Estimates, from a fitted model

Each compound, then its ML-estimated band gap energy [eV]
NdCr0.95In0.05S3: 1.20
TbNaAs2S6 [P-1]: 2.12
HoMo1.8Cu4.2Se8: 1.31
Bi7GdBCl11O8: 3.34
HgK4Cl6: 4.32
Bi0.8In0.2SI: 1.53
Ca0.97Yb0.03Fe2As2: 0.32
BiLiSe2: 0.21
AlAs3N3Br3Cl6: 3.09
HgTaSe3 [R-3]: 0.71
CeTlS2: 1.89
Ni2SnBr6O18: 3.60
Ge0.96Si0.04C: 2.50
Mo0.82W0.18S1.2Se0.8: 1.82
ZnCaSiO4 [Pnma]: 5.78
B3GaS6: 2.99
Bi2Ca3O6: 3.20
Ge3HgRb2Se8: 2.15
H2Mo2Pt2O11: 2.06
BiDyO3: 2.89
TeSb0.8W0.2I: 0.92
Ca2GeS4: 2.96
Cu1.85Bi0.15O: 2.15
Cu2CdSnS3.76Se0.24 [I-42m]: 1.35
BiI0.57Br0.43: 0.14
Tl0.01K0.99Co2BiO5: 1.08
K2Ag4Sn3As4: 0.40
Cs2HgTe2: 2.46
MnSe0.9S0.1O4: 3.47
Br4C6Hg4N6S6Zn: 3.22
Li2Te4O9: 3.69
Zn2KB3O7: 4.25